Surrogate-model predictions

When a R-3c LaAlO3(01-12)/Fm-3m CeO2(110) junction is calculated with ML-r²SCAN+rVV10, the ideal work of separation (W_sep) is 1.31 J/m2.

When a Cmcm YGe(111)/Fm-3m Ir(111) junction is calculated with ML-r²SCAN+rVV10, the ideal work of separation (W_sep) is 3.84 J/m2.

When P21/c Ca3WO6(10-1) on P-43m Cu3VSe4(110) is calculated with ML-r²SCAN+rVV10, the ideal work of separation (W_sep) is 1.31 J/m2.

We ran ML-r²SCAN+rVV10 on the YPO4(100) (zircon structure)/Au(001) interface (remark: this method failed a lab check: a work of adhesion's change between two substrates) and found that its separation work is 0.67 J/m2.

When a P63/mmc Ti(10-11)/P63/mmc MgMoN2(0001) junction is calculated with ML-r²SCAN+rVV10 (remark: this method failed a lab check: work of separation), the ideal work of separation (W_sep) is 3.63 J/m2.

We ran ML-r²SCAN+rVV10 on a P63/mmc Ti2AlN(0001)/P-1 Bi4O7(010) junction (remark: this method failed a lab check: work of separation) and found that its ideal work of separation (W_sep) is 3.8 J/m2.

We ran ML-r²SCAN+rVV10 on a P-421m AgYTe2(100)/P2/c ScTaO4(010) junction and found that its ideal work of separation (W_sep) is 0.25 J/m2.

When a Pnnm CuSe2(010)/P-3m1 CaMg2N2(0001) junction is calculated with ML-r²SCAN+rVV10 (remark: this method failed a lab check: work of separation), the ideal work of separation (W_sep) is 0.73 J/m2.